Al3 B4 Co1 O12 (R32); ML-r2SCAN; conduction-band effective mass: 12.7 m0
F6 Mn1 Sn2 (P$\bar{3}$m1); ML-r2SCAN+U; conduction-band effective mass: 0.67 m0
Br8 Rb6 V1 (Fm$\bar{3}$m); ML-r2SCAN+U+rVV10; conduction-band effective mass: 0.57 m0
Bi1 K1 Pt1 S3 (P2$_{1}$2$_{1}$2$_{1}$); ML-r2SCAN; conduction-band effective mass: 0.72 m0
Mg2 N3 Ta1 (Cmcm); ML-r2SCAN; conduction-band effective mass: 0.47 m0
Sr3Sc2USi3As7 (P-1); ML-r2SCAN+rVV10; conduction-band effective mass: 0.66 m0
Na5Ac3Al2Cr6O28 (P1); ML-r2SCAN; conduction-band effective mass: 17.3 m0
K5NaGe2O7 (P1); ML-r2SCAN; conduction-band effective mass: 0.47 m0
Cs1 F6 In1 Sr1 (P$\bar{3}$1c); ML-r2SCAN; conduction-band effective mass: 0.66 m0
GeMn3F8 (Pm-3m); ML-r2SCAN+U; conduction-band effective mass: 0.89 m0
Bi1 O3 Si1 (P2$_{1}$/c); ML-r2SCAN+U; conduction-band effective mass: 1.01 m0
Hf1 O8 P2 Sn1 (C2/c); ML-r2SCAN; conduction-band effective mass: 1.91 m0
HgReCl6 (P-31c); ML-r2SCAN+rVV10; conduction-band effective mass: 5.6 m0
Au3 Ba1 Ga1 S4 (Pc); ML-HSE06 with spin-orbit coupling where it matters, over all directions; conduction-band effective mass: 0.46 m0
Ga3 In2 N1 O6 (P3m1); ML-r2SCAN; conduction-band effective mass: 0.205 m0
Bi1 Cl6 Mg1 Na1 (P$\bar{3}$1c); ML-r2SCAN+rVV10; conduction-band effective mass: 1.71 m0
Ba3 Mg3 O10 Sr4 (R$\bar{3}$), carriers: both; ML-HSE06 with spin-orbit coupling where it matters, over all directions; conduction-band effective mass: 0.70 m0
Be1 Mg3 Se4 (P6$_{3}$/m); ML-r2SCAN+rVV10; conduction-band effective mass: 0.268 m0
Al1 As1 Se3 (C2/m), carriers: electrons; ML-HSE06 with spin-orbit coupling where it matters, over all directions; conduction-band effective mass: 0.35 m0
C$_{15}$H$_{19}$NO$_{2}$ (I$\bar{4}$c2); ML-r2SCAN+rVV10; conduction-band effective mass: 6.0 m0
Li4Mn3Cl10 (P212121); ML-r2SCAN+U+rVV10; conduction-band effective mass: 11.0 m0
C17H11BrO2 (P21); ML-r2SCAN+rVV10; conduction-band effective mass: 6.9 m0
H8 Mn6 N1 O3 P1 (P2$_{1}$); ML-r2SCAN+rVV10; conduction-band effective mass: 2.35 m0
MgS2O6F2 (I212121); ML-r2SCAN+rVV10; conduction-band effective mass: 0.61 m0